Estimates from a network trained on simulations for known or invented materials.

## CsRu(CN)3 (space group I-43m)
ML-r2SCAN meta-GGA results
Fröhlich polaron constant α of conduction electrons: 3.64

## indium zinc bismuth telluride InZnBiTe4 (space group #1)
ML-r2SCAN+rVV10 and r2SCAN results
Fröhlich polaron constant α of conduction electrons: 0.65

## lanthanum silver sulfide La5AgS8 (space group #82)
ML-r2SCAN meta-GGA results
Fröhlich polaron constant α of conduction electrons: 1.91

## GaMgPSeS4 (space group #12)
ML-r2SCAN+rVV10 and r2SCAN results
Fröhlich polaron constant α of conduction electrons: 1.16

## K2Cu2GeSe4 (space group P2/c)
ML-r2SCAN meta-GGA results
Fröhlich polaron constant α of conduction electrons: 1.14

## Ca10H16Cr4N2O10 (space group #2)
ML-r2SCAN+rVV10 and r2SCAN results
Fröhlich polaron constant α of conduction electrons: 4.5

## gadolinium iodide (GdI3) (space group #162)
ML-r2SCAN+rVV10 and r2SCAN results
Fröhlich polaron constant α of conduction electrons: 6.8

## Sn3CuScCa7Te2S13 (space group #11)
ML-r2SCAN meta-GGA results
Fröhlich polaron constant α of conduction electrons: 1.60